# A fitted model's guesses for real and hypothetical materials (not calculations)

Calculations on Na5PS4Br2 in Amm2 with ML-r²SCAN+SOC yield a valence-band spin splitting Δ_v of 0.00 meV.
With ML-r²SCAN+SOC, we obtain for CaSr2O3 in C2/m a valence-band spin splitting Δ_v of 0.00 meV.
With ML-r²SCAN+SOC, we obtain for PbSnNa12O10 in I4mm a valence-band spin splitting Δ_v of 0.00 meV.
With ML-r²SCAN+SOC, we obtain for AlNaSi2O6 in C2/c a valence-band spin splitting Δ_v of 0.00 meV.
Calculations on Zn4GeS3O3 in C2/c with ML-r²SCAN+SOC yield a valence-band spin splitting Δ_v of 0.01 meV.
Calculations on AgInAl4H8 in R3m with ML-r²SCAN+SOC yield a valence-band spin splitting Δ_v of 4.35 meV.
Calculations on W2ScNa3N6 in C2/m with ML-r²SCAN+SOC yield a valence-band spin splitting Δ_v of 0.00 meV.
With ML-r²SCAN+SOC, we obtain for TlLiKCl3 in P21/m a valence-band spin splitting Δ_v of 0.00 meV.